Formula, Space group, Theory, Remark, Result
monoclinic Na2FeGeO4, P21/m, ML-r2SCAN+U, -, largest phonon frequency in the Brillouin zone 821 cm-1
tetragonal RbTlGeBr4, I4mm, ML-r2SCAN+rVV10 shifted to the HSE06 gap, -, optical absorption coefficient for vertical transitions at a wavelength of 589 nm 7.8 per μm
monoclinic Rb6CuCl5, C2/m, ML-r2SCAN+rVV10, -, atomic volume 35.3 A^3/atom
orthorhombic K2La2GeO5, Pnma, ML-r2SCAN shifted to the HSE06 gap, -, refractive index at 589 nm 1.98
tetragonal Mn7Pt9, I4/mmm, ML-DFT (r2SCAN), -, fraction of daylight transmitted by a 10-nm-thick film 12.4 %
N-ended TaN (0001) (tungsten carbide structure)/Rh (111) interface, -, ML-r2SCAN+rVV10, this method failed a lab check, work of adhesion Wad (at most 2γ_metal) 3.27 J/m^2
orthorhombic CaO2, Cmce, ML-DFT (r2SCAN), -, birefringence Δn 0.134
tetragonal Y8Pt3NSe4, I4/mcm, ML-DFT (r2SCAN), -, reflectivity for light of wavelength 633 nm 22.7 %